At the ML-r²SCAN with hybrid band edges level, a-DyInO3/gallium nitride (remark: a learned potential made the glass; this method failed a lab check; 4f levels left out) shows a conduction-band offset ΔEc (insulator minus the semiconductor) of -0.52 eV.

At the ML-r²SCAN with hybrid band edges level, a-BeHfO3/4H-SiC (remark: a learned potential made the glass; this method failed a lab check) shows a conduction-band offset ΔEc (insulator minus the semiconductor) of 1.23 eV.

According to ML-r²SCAN with hybrid band edges, amorphous La0.7Hf0.3O1.41N0.16 on monolayer WSe2 (remark: a learned potential made the glass; this method failed a lab check) has a conduction-band offset ΔEc (insulator minus the semiconductor) of 2.77 eV.

According to ML-r²SCAN with hybrid band edges, a-Ti0.9Y0.1O1.95/gallium arsenide (remark: a learned potential made the glass; this method failed a lab check) has a conduction-band offset ΔEc (insulator minus the semiconductor) of 0.65 eV.

According to ML-r²SCAN with hybrid band edges, a-Al0.5Be0.5O1.07N0.12/gallium nitride (remark: a learned potential made the glass; this method failed a lab check) has a conduction-band offset ΔEc (insulator minus the semiconductor) of 2.60 eV.

According to ML-r²SCAN with hybrid band edges, amorphous Cu0.6Ti0.4O1.4 on GaN (remark: a learned potential made the glass; this method failed a lab check) has a conduction-band offset ΔEc (insulator minus the semiconductor) of 0.73 eV.

According to ML-r²SCAN with hybrid band edges, a-Dy0.8Ta0.2O1.7/gallium nitride (remark: a learned potential made the glass; this method failed a lab check; 4f levels left out) has a conduction-band offset ΔEc (insulator minus the semiconductor) of 1.57 eV.

According to ML-r²SCAN with hybrid band edges, a-Y0.7Zr0.3O1.41N0.16/ML molybdenum diselenide (remark: a learned potential made the glass; this method failed a lab check) has a conduction-band offset ΔEc (insulator minus the semiconductor) of 2.72 eV.

At the ML-r²SCAN with hybrid band edges level, amorphous Hf0.9Zr0.1O2 on Si3Ge (remark: a learned potential made the glass; this method failed a lab check) shows a conduction-band offset ΔEc (insulator minus the semiconductor) of 1.78 eV.

According to ML-r²SCAN with hybrid band edges, a-Si0.8Al0.2O2/gallium arsenide (remark: a learned potential made the glass; this method failed a lab check) has a conduction-band offset ΔEc (insulator minus the semiconductor) of 3.80 eV.

At the ML-r²SCAN with hybrid band edges level, amorphous Hf0.9Si0.1O2 on monolayer MoS2 (remark: a learned potential made the glass; this method failed a lab check) shows a conduction-band offset ΔEc (insulator minus the semiconductor) of 2.35 eV.

At the ML-r²SCAN with hybrid band edges level, a-Ti0.7Y0.3O1.85/germanium (remark: a learned potential made the glass; this method failed a lab check) shows a conduction-band offset ΔEc (insulator minus the semiconductor) of 1.49 eV.

According to ML-r²SCAN with hybrid band edges, a-Si0.8Ga0.2O1.9/ML molybdenum diselenide (remark: a learned potential made the glass; this method failed a lab check) has a conduction-band offset ΔEc (insulator minus the semiconductor) of 1.71 eV.

According to ML-r²SCAN with hybrid band edges, amorphous CaZnO2 on 4H-SiC (remark: a learned potential made the glass; this method failed a lab check) has a conduction-band offset ΔEc (insulator minus the semiconductor) of -1.25 eV.

At the ML-r²SCAN with hybrid band edges level, amorphous B0.8Ti0.2O1.6 on monolayer MoS2 (remark: a learned potential made the glass; this method failed a lab check) shows a conduction-band offset ΔEc (insulator minus the semiconductor) of 1.82 eV.

At the ML-r²SCAN with hybrid band edges level, a-Si0.6Ho0.4S1.8/ML molybdenum diselenide (remark: a learned potential made the glass; this method failed a lab check; 4f levels left out) shows a conduction-band offset ΔEc (insulator minus the semiconductor) of 1.39 eV.

At the ML-r²SCAN with hybrid band edges level, a-B0.8Dy0.2O1.5/SiGe3 (remark: a learned potential made the glass; this method failed a lab check; 4f levels left out) shows a conduction-band offset ΔEc (insulator minus the semiconductor) of 3.74 eV.

According to ML-r²SCAN with hybrid band edges, a-Al0.6Ta0.4O1.9/silicon (remark: a learned potential made the glass; this method failed a lab check) has a conduction-band offset ΔEc (insulator minus the semiconductor) of 1.02 eV.

According to ML-r²SCAN with hybrid band edges, amorphous Ga0.8Sn0.2O1.37N0.15 on 4H-SiC (remark: a learned potential made the glass; this method failed a lab check) has a conduction-band offset ΔEc (insulator minus the semiconductor) of -1.53 eV.

According to ML-r²SCAN with hybrid band edges, a-Sc0.8Ta0.2O1.24N0.31/Si3Ge (remark: a learned potential made the glass; this method failed a lab check) has a conduction-band offset ΔEc (insulator minus the semiconductor) of 1.31 eV.

According to ML-r²SCAN with hybrid band edges, a-Nb0.6Hf0.4O1.4N0.6/InGaAs2 (remark: a learned potential made the glass; this method failed a lab check) has a conduction-band offset ΔEc (insulator minus the semiconductor) of 1.16 eV.

According to ML-r²SCAN with hybrid band edges, amorphous Ta0.7Lu0.3O2.2 on GaAs (remark: a learned potential made the glass; this method failed a lab check) has a conduction-band offset ΔEc (insulator minus the semiconductor) of 1.47 eV.

According to ML-r²SCAN with hybrid band edges, a-Ta0.9Sc0.1O2.06N0.23/ML tungsten diselenide (remark: a learned potential made the glass; this method failed a lab check) has a conduction-band offset ΔEc (insulator minus the semiconductor) of 0.25 eV.

At the ML-r²SCAN with hybrid band edges level, a-Al0.6Hf0.4O1.7/4H-SiC (remark: a learned potential made the glass; this method failed a lab check) shows a conduction-band offset ΔEc (insulator minus the semiconductor) of 1.11 eV.

According to ML-r²SCAN with hybrid band edges, a-Ga0.6Al0.4O1.5/4H-SiC (remark: a learned potential made the glass; this method failed a lab check) has a conduction-band offset ΔEc (insulator minus the semiconductor) of -0.46 eV.

At the ML-r²SCAN with hybrid band edges level, a-Nb2Zr2O9/gallium nitride (remark: a learned potential made the glass; this method failed a lab check) shows a conduction-band offset ΔEc (insulator minus the semiconductor) of 0.92 eV.

According to ML-r²SCAN with hybrid band edges, a-Ba0.6Zr0.4O1.4/4H-SiC (remark: a learned potential made the glass; this method failed a lab check) has a conduction-band offset ΔEc (insulator minus the semiconductor) of 0.10 eV.

According to ML-r²SCAN with hybrid band edges, a-B0.5Lu0.5O0.91N0.39/germanium (remark: a learned potential made the glass; this method failed a lab check) has a conduction-band offset ΔEc (insulator minus the semiconductor) of 2.99 eV.

According to ML-r²SCAN with hybrid band edges, amorphous Ho0.8Mg0.2O1.4 on GaN (remark: a learned potential made the glass; this method failed a lab check; 4f levels left out) has a conduction-band offset ΔEc (insulator minus the semiconductor) of 1.27 eV.

At the ML-r²SCAN with hybrid band edges level, a-Ti0.6Al0.4O1.1N0.47/4H-SiC (remark: a learned potential made the glass; this method failed a lab check) shows a conduction-band offset ΔEc (insulator minus the semiconductor) of -0.60 eV.

At the ML-r²SCAN with hybrid band edges level, a-Ga0.5Ta0.5O1.45N0.36/4H-SiC (remark: a learned potential made the glass; this method failed a lab check) shows a conduction-band offset ΔEc (insulator minus the semiconductor) of 0.10 eV.

According to ML-r²SCAN with hybrid band edges, a-Al0.6Mg0.4O1.3/ML tungsten disulfide (remark: a learned potential made the glass; this method failed a lab check) has a conduction-band offset ΔEc (insulator minus the semiconductor) of 2.39 eV.